Y2Pt4SnAs3 (P-4m2)
functional: ML-DFT (r2SCAN)
predicted SOC-corrected band gap: 0.00 eV

Ca2Ag3Ge (Fmmm)
functional: ML-DFT (r2SCAN)
ε″ (interband, 0.75 eV): 40.8

aluminogermanate sodalite Na4Al3Ge3O12Cl, at 300 K
functional: ML-DFT (r2SCAN)
median MFP of heat-carrying phonons: 85 nm

Sr2ZnGaSn7Rh3 (P-3m1)
functional: ML-DFT (r2SCAN)
reflectivity (650 nm): 54.6 %